orthorhombic Ca<sub>3</sub>Pd<sub>3</sub>Zn (Cmcm) by ML-r2SCAN → estimated band gap 0.00 eV
tetragonal GaNi<sub>2</sub>Pt(111) slab (P4/mmm) by ML-r2SCAN → surface energy 1.69 J/m2
monoclinic MgMo<sub>2</sub>S<sub>8</sub>Sc<sub>2</sub>(10-1) slab (P2<sub>1</sub>) by ML-r2SCAN → surface energy 0.45 J/m2
Mn4PdPt3Rh6 (P4/mmm) by ML-PBEsol → phonon-limited resistivity at 300 K 20.9 μΩ cm
ZrO2 (P21/c), Cl on O's site, in the growth that favours it most by ML-r2SCAN with HSE06 band edges (remark: further charges may be stable) → formation energy with Fermi level in mid gap 0.61 eV
cubic IrPd<sub>3</sub>Sr<sub>4</sub> (Im-3m) by ML-r2SCAN → shear modulus 22.9 GPa
orthorhombic Cs<sub>2</sub>Se<sub>3</sub>(010)/hexagonal BN(0001) heterointerface by ML-r2SCAN+rVV10 with HSE06 band edges → valence offset (film less substrate) 2.93 eV
trigonal Ni<sub>2</sub>O<sub>6</sub>Si(11-22) slab (P-31m), from the bulk band edges by ML-r2SCAN → ionization energy 7.70 eV
amorphous Y<sub>0.57</sub>Al<sub>0.23</sub>Si<sub>0.2</sub>O<sub>1.6</sub> by ML-r2SCAN (remark: a learned potential made the glass) → estimated gap with tail states 4.39 eV
fcc Cu(111) deposited on orthorhombic BaSiO<sub>3</sub>(001), fit 2 by ML-r2SCAN+rVV10 (remark: this method failed a lab check) → work of separation 0.67 J/m²
interface of Ga<sub>0.8125</sub>In<sub>0.1875</sub>Sb with AlP<sub>0.875</sub>As<sub>0.125</sub>, pseudomorphic on In<sub>0.75</sub>Ga<sub>0.25</sub>P(001) by ML-HSE06 with spin–orbit coupling (remark: this method failed a lab check) → electron barrier from the first layer into the second -0.36 eV
cubic NbZn<sub>3</sub> (Pm-3m) by ML-PBEsol with spin–orbit coupling → phonon-limited resistivity at 300 K 11.3 μΩ cm
CaNb2Zn3Ru2Au2 (C2), (11-1) surface by ML-r2SCAN+rVV10 → work function 3.86 eV
interface of Cd<sub>0.4375</sub>Mg<sub>0.5625</sub>S<sub>0.9375</sub>Se<sub>0.0625</sub> with Al<sub>0.125</sub>Ga<sub>0.875</sub>As<sub>0.1875</sub>Sb<sub>0.8125</sub>, pseudomorphic on MgS<sub>0.0625</sub>Se<sub>0.9375</sub>(001) by ML-HSE06 with spin–orbit coupling (remark: this method failed a lab check) → electron barrier from the first layer into the second 0.25 eV
interface of PbHfO<sub>3</sub> with CaSn<sub>0.75</sub>Hf<sub>0.25</sub>O<sub>3</sub>, pseudomorphic on CaTiO<sub>3</sub>(001) by an ML model of a dielectric-dependent hybrid with spin–orbit coupling (remark: this method failed a lab check) → hole barrier from the first layer into the second 1.67 eV
rhombohedral AgO<sub>2</sub>Sc (R-3m), paired Ag-on-Sc and Sc-on-Ag antisites, charge: 0 by ML-r2SCAN → energy to exchange two nearby atoms 4.98 eV
TiZn2 on InP(001) by ML-r2SCAN with HSE06 band edges (remark: this method failed a lab check) → electron barrier 0.28 eV
TlTeF5 (Pbcm) by ML-HSE06 → estimated band gap 5.71 eV
rhombohedral Mo<sub>2</sub>O<sub>7</sub>Y<sub>2</sub> (R3m) by ML-r2SCAN → estimated band gap 0.09 eV
tetragonal Pd<sub>2</sub>RhSc (P4/mmm) by ML-r2SCAN → plasma frequency 5.17 eV
interface of SrZrO<sub>3</sub> with YScO<sub>3</sub>, pseudomorphic on PrScO<sub>3</sub>(001) by an ML model of a dielectric-dependent hybrid with spin–orbit coupling (remark: this method failed a lab check) → electron barrier from the first layer into the second 1.12 eV
monoclinic MgPSe<sub>3</sub> (C2/m), neutral V<sub>Mg</sub> center, Mg-rich by ML-r2SCAN+rVV10 → formation energy 5.14 eV
trigonal BaCoH<sub>8</sub>PTi<sub>9</sub> (P-3m1) by ML-r2SCAN → estimated band gap 0.00 eV
ZrGe2O6 (Cm) by ML-r2SCAN+U (remark: without LO-TO splitting) → highest zone-center phonon frequency 932 cm-1